cubic PtIn2 (110)/orthorhombic RuAl2 (111) was studied in ML-r2SCAN+rVV10 (remark: this method failed a lab check), where its work per unit area to separate the interface into two free surfaces equals 2.21 J m-2.
InSe (0001) [P6_3/mmc]/tetragonal K2HgO2 (110) was studied in ML-r2SCAN+rVV10 (remark: this method failed a lab check), where its work per unit area to separate the interface into two free surfaces equals 0.23 J m-2.
Within ML-r2SCAN+rVV10, Fm-3m Rh2P(110) on Im-3m W(110), fit 2 (remark: this method failed a lab check) is found to have a work per unit area to separate the interface into two free surfaces of 4.71 J m-2.
cubic MgO (100)/monoclinic TaON (100) was studied in ML-r2SCAN+rVV10 (remark: this method failed a lab check), where its work per unit area to separate the interface into two free surfaces equals 1.04 J m-2.
trigonal SiO2 (10-10)/cubic Y2Ti2O7 (100) was studied in ML-r2SCAN+rVV10 (remark: this method failed a lab check), where its work per unit area to separate the interface into two free surfaces equals 2.60 J m-2.
cubic Rh (111)/orthorhombic SiB3 (110) was studied in ML-r2SCAN+rVV10 (remark: this method failed a lab check), where its work per unit area to separate the interface into two free surfaces equals 3.96 J m-2.
Within ML-r2SCAN+rVV10, hexagonal Ti2AlN (0001)/rhombohedral La4Ti3O12 (0001) (remark: this method failed a lab check) is found to have a work per unit area to separate the interface into two free surfaces of 2.22 J m-2.
Within ML-r2SCAN+rVV10, Immm RbO(011) on P63/mmc ZnSnN2(0001) (remark: this method failed a lab check) is found to have a work per unit area to separate the interface into two free surfaces of 0.58 J m-2.
Within ML-r2SCAN+rVV10, cubic Hg3S2Cl2 (100)/tetragonal Sr3Ti2O7 (001) (remark: this method failed a lab check) is found to have a work per unit area to separate the interface into two free surfaces of 0.81 J m-2.
Within ML-r2SCAN+rVV10, P63/mmc Mo2GaC(0001) on Pnma SrRuO3(100) (remark: this method failed a lab check) is found to have a work per unit area to separate the interface into two free surfaces of 3.79 J m-2.
Within ML-r2SCAN+rVV10, P21/m MoTe2(001) on R-3 TiNb3O6(10-11) (remark: this method failed a lab check) is found to have a work per unit area to separate the interface into two free surfaces of 0.46 J m-2.
orthorhombic SrSi6N8 (010)/tetragonal Sr4As2O (001) was studied in ML-r2SCAN+rVV10 (remark: this method failed a lab check), where its work per unit area to separate the interface into two free surfaces equals 1.33 J m-2.
Within ML-r2SCAN+rVV10, orthorhombic BaTiO3 (010)/hexagonal PdTe (10-10) (remark: this method failed a lab check) is found to have a work per unit area to separate the interface into two free surfaces of 0.49 J m-2.
monoclinic Hf2Te (001)/cubic Mo3Ga (100) was studied in ML-r2SCAN+rVV10 (remark: this method failed a lab check), where its work per unit area to separate the interface into two free surfaces equals 2.44 J m-2.
monoclinic BaO2H2 (10-1)/cubic Cr (100) was studied in ML-r2SCAN+rVV10 (remark: this method failed a lab check), where its work per unit area to separate the interface into two free surfaces equals 1.40 J m-2.
Within ML-r2SCAN+rVV10, cubic Ir (111)/VS2 (0001) [P6_3/mmc] (remark: this method failed a lab check) is found to have a work per unit area to separate the interface into two free surfaces of 1.65 J m-2.
Within ML-r2SCAN+rVV10, tetragonal NbAs (101)/tetragonal HfSiO4 (101) (remark: this method failed a lab check) is found to have a work per unit area to separate the interface into two free surfaces of 1.27 J m-2.
Within ML-r2SCAN+rVV10, trigonal La2O3 (0001)/hexagonal LiPd (10-10), fit 4 (remark: this method failed a lab check) is found to have a work per unit area to separate the interface into two free surfaces of 1.36 J m-2.
tetragonal LaSF (001)/orthorhombic HfSi (110), fit 4 was studied in ML-r2SCAN+rVV10 (remark: this method failed a lab check), where its work per unit area to separate the interface into two free surfaces equals 1.15 J m-2.
Within ML-r2SCAN+rVV10, hexagonal Ti2AlN (0001)/tetragonal ZnSnP2 (110) (remark: this method failed a lab check) is found to have a work per unit area to separate the interface into two free surfaces of 3.40 J m-2.
Within ML-r2SCAN+rVV10, Immm Na2PtO2(001) on Pnma Ni2Si(001) (remark: this method failed a lab check) is found to have a work per unit area to separate the interface into two free surfaces of 1.47 J m-2.
Within ML-r2SCAN+rVV10, cubic ScAuSn (110)/tetragonal BaTiO3 (210) (remark: this method failed a lab check) is found to have a work per unit area to separate the interface into two free surfaces of 1.72 J m-2.
Within ML-r2SCAN+rVV10, hexagonal MoS2 (0001)/orthorhombic Pd3S (110) (remark: this method failed a lab check) is found to have a work per unit area to separate the interface into two free surfaces of 1.14 J m-2.
Within ML-r2SCAN+rVV10, tetragonal Ta2Ni (110)/tetragonal TiAl3 (001) (remark: this method failed a lab check) is found to have a work per unit area to separate the interface into two free surfaces of 4.65 J m-2.